Surrogate-model predictions

[ML-estimated HSE06] monoclinic HfO2 (P21/c), interstitial O atom and Y at a site normally held by Hf side by side: binding energy with pair and constituents neutral = 1.08 eV
[surrogate HSE06] 4H-SiC (P63mc, hexagonal), germanium dopant on a carbon site adjacent to a vanadium dopant on a silicon site (remark: shallow levels aren't counted): trap level E_t − E_v (2+/+) = 0.08 eV